Estimates, from a fitted model

# ML-estimated room-temperature resistivity [μΩ cm]; ML-estimated volume per atom [Å³]; ML-estimated bulk modulus [GPa]; ML-estimated formation enthalpy [eV/atom]; ML-estimated thermal conductivity [W/(cm K)]
Rh₂RbSe₂ | 180 22.3 43.4 -0.61 0.048
Sn₆HoNb₆ (space group P6/mmm) | 117 21.0 123 -0.37 0.059
Lu₅Si₂S₂ | 91 21.1 94 -1.4 0.070
In2P | 45.2 24.3 50 -0.19 0.16
Mn₂CSe | 253 13.53 81 -0.30 0.077
Bi₈O₃ | 113 25.1 57 -0.45 0.048
AlNi₂ | 24.1 11.57 172 -0.49 0.36
Ir2Ga6.8In1.2Se | 200 18.87 91 -0.40 0.039